Formula  Symmetry  System  Method  Remark  Result
SrAl5Ge2  Immm, orthorhombic  -  ML-r²SCAN  -  plasma energy ħω_p 5.21 eV
Mo3Ge on CdSe(10-10)  -  -  ML-r2SCAN with HSE06 band edges  this method failed a lab check  Φ_Bn -0.11 eV
Ti3Cu4Zn  P4/mmm  (210) surface  ML-RPBE  -  H adsorption energy (RPBE) -0.71 eV
CaTiO3 (100) [Pnma] on a PdSe2 (001) [Pbca] substrate  -  -  ML-r2SCAN+rVV10  this method failed a lab check  ideal work of separation (W_sep) 0.43 J m⁻²
Cu2SnTe3 (010) [Imm2]/SnO2 (100) [P4_2/mnm] contact  -  -  ML-r2SCAN+rVV10 with HSE06 band edges  this method failed a lab check  Φ_Bn -0.35 eV
Sc4In3Si  Pmm2  -  ML-r²SCAN  -  formation energy -0.53 eV/atom
Sr2LaGaS5(100) surface  Cmc2_1, orthorhombic  from the bulk band edges  ML-r²SCAN  -  ionization potential 5.23 eV
V3Si(10-10) surface  P6_3/mmc, hexagonal  -  ML-RPBE  -  H adsorption energy (RPBE) -0.85 eV